# Learned estimates of DFT results for materials that may not exist (not calculations)

compound  method  barrier height for holes going from Bi2Al4O9 to Ag2GeS3 [eV]
Pbam Bi2Al4O9(010) on Cmc21 Ag2GeS3(100), fit 2  ML-r²SCAN+rVV10 with HSE06 band edges  -1.1